{"formula": "CuPd(110)/CaWO4(112) (scheelite type)", "xc": "ML-r²SCAN+rVV10 with HSE06 band edges", "φBn [eV]": 1.7}
{"formula": "Mo(110)/ZnF2(110) (rutile type)", "xc": "ML-r²SCAN+rVV10 with HSE06 band edges", "φBn [eV]": 1.6}
{"formula": "Ru(0001)/KCl(110) (rock salt type)", "xc": "ML-r²SCAN+rVV10 with HSE06 band edges", "φBn [eV]": 2.5}
{"formula": "Zn(0001)/Ta3N5(110) (pseudobrookite type)", "xc": "ML-r²SCAN+rVV10 with HSE06 band edges", "φBn [eV]": 0.3}
{"formula": "Al3Sc(111)/C(111) (diamond structure)", "xc": "ML-r²SCAN+rVV10 with HSE06 band edges", "φBn [eV]": 3.9}
{"formula": "Ir(001)/HfGeO4(001) (scheelite type)", "xc": "ML-r²SCAN+rVV10 with HSE06 band edges", "φBn [eV]": 2.5}
{"formula": "Bi(0001) on Hf-ended SrHfO3(010) (orthorhombic perovskite structure)", "xc": "ML-r²SCAN+rVV10 with HSE06 band edges", "φBn [eV]": 3.1}
{"formula": "In(101)/CeO2(110) (fluorite type)", "xc": "ML-r²SCAN+rVV10 with HSE06 band edges", "φBn [eV]": 0.8}
{"formula": "Al(001)/Sr-terminated SrHfO3(101) (orthorhombic perovskite type)", "xc": "ML-r²SCAN+rVV10 with HSE06 band edges", "φBn [eV]": 1.5}
{"formula": "Al(001)/SrO(001) (rock salt type)", "xc": "ML-r²SCAN+rVV10 with HSE06 band edges", "φBn [eV]": 1.4}
{"formula": "La(111) on ZrO2(−111) (baddeleyite structure)", "xc": "ML-r²SCAN+rVV10 with HSE06 band edges", "φBn [eV]": 0.8}
{"formula": "Zn(0001)/NaF(001) (rock salt type)", "xc": "ML-r²SCAN+rVV10 with HSE06 band edges", "φBn [eV]": 3.7}